Surrogate-model predictions

Compound  Method  Work of separation [J/m²]
tetragonal TaRu(101) on a hexagonal close-packed lutetium(10-11) substrate  estimated r2SCAN+rVV10  3.66